Rb3LiF4 (space group R-3c), fluorine interstitial migration, ion charge: -1, path: the easiest | ML-r2SCAN on a learned potential's paths | migration barrier E_m: 0.1 eV
Be2GeSiAs4 (space group C2), beryllium diffusion via vacancies, ion charge: 2, path: the easiest | ML-r2SCAN+rVV10 on a learned potential's paths | migration barrier E_m: 2.0 eV
AgScSe2 (space group R-3m), silver interstitial migration, path: the easiest | ML-r2SCAN on a learned potential's paths | migration barrier E_m: 0.1 eV
Ra2ZnUO6 (space group P-1), zinc interstitial migration, ion charge: 2, path: the easiest | ML-HSE06 on a learned potential's paths | migration barrier E_m: 0.4 eV
Si (silicon) (space group Fm-3m), silicon interstitial migration, path: the easiest | ML-r2SCAN on a learned potential's paths | migration barrier E_m: 0.3 eV
Mg4SnS5 (space group I4), sulfur diffusion via vacancies, ion charge: -2, path: the easiest | ML-HSE06 on a learned potential's paths | migration barrier E_m: 1.3 eV
CeIr2B2 (space group Fddd), boron diffusion via vacancies, path: the easiest | ML-r2SCAN on a learned potential's paths | migration barrier E_m: 2.7 eV
BaCaO2 (space group Pnma), calcium diffusion via vacancies, ion charge: 2, path: the easiest | ML-r2SCAN on a learned potential's paths | migration barrier E_m: 1.8 eV